Machine-learning estimates for materials that may not exist:

Crystal; Space group; Method; Debye temperature of the mean phonon frequency [K]
SiTi3Te6; R-3; ML-r2SCAN; 274